# Values estimated by a neural network for real and hypothetical materials

We ran ML-r2SCAN+rVV10 with HSE06 band edges on Os(0001) on Zr-ended SrZrO3(101) (orthorhombic perovskite structure) and found that its Schottky barrier height for electrons is 2.34 eV. We ran ML-DFT-r2SCAN on hexagonal Y3V5InSiRu7 (space group P-6m2) and found that its estimated bandgap energy is 0.00 eV. When the junction between BaHf0.25Ti0.75O3 and SrSnO3 grown on LaAl0.5Lu0.5O3(001) is calculated with an ML model of a dielectric-dependent hybrid with spin–orbit coupling (remark: this method failed a lab check), the valence band offset of BaHf0.25Ti0.75O3 with respect to SrSnO3 is 0.76 eV. We ran ML-r2SCAN+rVV10 on tetragonal ZnRuBa2N (space group P4/mmm) and found that its unscreened plasma frequency is 4.37 eV. We ran ML-DFT-r2SCAN on cubic BiNa3Se3 (space group P2_13) and found that its K0 is 22.3 GPa. When a Ti3Pd5/Ge(110) Schottky junction is calculated with ML-DFT-r2SCAN, the γ_int is 0.20 J/m^2. We ran ML-DFT-PBEsol on Hf7SnO16 (space group I-4m2) and found that its shear modulus G is 41.5 GPa. We ran ML-r2SCAN+rVV10 with HSE06 band edges on P63/mmc V2AlC(0001) on P21/m ZrSe3(001) (remark: this method failed a lab check) and found that its Schottky barrier height for electrons is -0.08 eV. We ran ML-DFT-HSE06 on orthorhombic Bi2Li6RaK4Sb2 (space group Cmcm) and found that its electronic contribution to the dielectric constant is 6.83. We ran ML-DFT-r2SCAN on tetragonal Co3Fe3Ga2Ca5Ge6 (space group I-4m2) and found that its shear modulus G is 43.1 GPa. We ran ML-DFT-HSE06 on orthorhombic Y2LiCsO4 (space group Cmcm) and found that its estimated bandgap energy is 5.00 eV. When Sc(0001) in contact with SrO(001) is calculated with ML-r2SCAN+rVV10 with HSE06 band edges, the Schottky barrier height for electrons is 0.48 eV.